A fitted model's guesses

ML-r²SCAN run on SrCu2AgSb2 (space group No. 164) finished: E_form = -0.4 eV/atom
ML-r2SCAN+rVV10 run on KAu3 (space group No. 62), (101) slab finished: γ_surf = 0.7 J/m²
an ML model of a learned potential run on non-crystalline aluminum silicon oxynitride (Al0.67Si0.33O1.274N0.261) finished: density (d) = 2.8 g/cm3
ML-r²SCAN run on amorphous Ge82Sm18 oxide (remark: a learned potential made the glass) finished: ε(0) = 9
ML-HSE06 run on CdAuS2 (space group C2/m) finished: predicted bandgap = 0.8 eV
ML-r2SCAN+rVV10 run on TiWO5 (space group No. 2) finished: average electron effective mass = 1.3 m_e
ML-r²SCAN run on nickel containing dissolved hydrogen at 700 kelvin finished: grain-boundary segregation free energy ΔG_seg = -0.3 eV
ML-r²SCAN run on K3NpVO10 (space group P-1) finished: effective mass of holes = 23 m_e
ML-r2SCAN with hybrid band edges run on In2AsP/amorphous Sc0.6Zr0.4O1.7 interface (remark: a learned potential made the glass; this method failed a lab check) finished: conduction band offset (insulator relative to the semiconductor) = 2.8 eV
ML-r2SCAN with HSE06 band edges run on Cd3ZnS4 (space group No. 215), vanadium dopant on a cadmium site (remark: further charges may be stable) finished: (+/0) level relative to the valence band maximum = 1.9 eV
ML-r2SCAN+rVV10 with HSE06 band edges run on ZrO2(001) (baddeleyite structure)/Fe(110) interface finished: electron injection barrier = 1.2 eV
ML-r²SCAN run on Cu4HfO4 (space group P21) finished: static dielectric constant ε0 = 12